Machine-learning estimates for possibly hypothetical materials (not calculations):

the Ga₄GeSb₂Se(110) surface in No. 121 (from the bulk band edges) was studied in ML-r2SCAN+rVV10, where its ionization energy equals 4.85 eV. A neutral O vacancy (Vac_O) in HfVO₃ in No. 148 (under oxygen-rich conditions) was studied in ML-DFT-r2SCAN, where its defect formation energy equals 6.56 eV. Within ML-r2SCAN, quasi-harmonic to first order, C₃₂H₂₆N₂O₁₂ in No. 63 is found to have a mean linear thermal expansion at 300 K by r2SCAN of 20.6 10⁻⁶/K. AgWO₄ in No. 2 (at T = 300 K) was studied in ML-DFT-r2SCAN, where its isotopically pure lattice thermal conductivity equals 3.4 W/(m K). amorphous Ta4Se96 was studied in ML-r2SCAN+rVV10 (remark: a learned potential made the glass), where its Young's modulus equals 12.4 GPa. Within ML-r2SCANh, MgSc2SnN4 in I-4 is found to have an estimated band gap of 3.42 eV. Within ML-DFT-r2SCAN, Lu₂Mo₃S₁₂ in No. 15 is found to have a mean electron mass of 2.33 m_e. Within ML-DFT-HSE06, Pd5Bi6 in P-3 is found to have an estimated band gap of 0.00 eV. Within ML-DFT-r2SCAN, RhV₃S₈ in No. 166 is found to have a shear modulus of 20.7 GPa. NbAu₂/AlSb (001) was studied in ML-r2SCAN with HSE06 band edges (remark: this method failed a lab check), where its electron barrier equals 1.03 eV. a Ti₃Pt gate on a-ZrO₂ was studied in ML-DFT-r2SCAN (remark: a learned potential made the glass), where its unrelaxed work of separation equals 4.12 J/m². the Tl₄ZnIn₄AsPt₂(001) surface in No. 123 was studied in ML-DFT-r2SCAN, where its work function equals 3.61 eV. Within ML-DFT-r2SCAN, the Zr₂Nb₄Rh₇(0001) surface in No. 166 is found to have a surface energy of 2.12 J/m2. Nb20WO53 in P4/m was studied in ML-DFT-HSE06, where its electronic permittivity equals 4.87. Within ML-DFT-r2SCAN, Ni and Cu on each other's sites in Cu3Ni16O19 in R3 (charge: 0) is found to have an energy to exchange two nearby atoms of 0.23 eV. an Ag (001)/LiCl (001) (rock salt type) stack was studied in ML-r2SCAN+rVV10 (remark: this method failed a lab check), where its work of separation equals 0.37 J/m².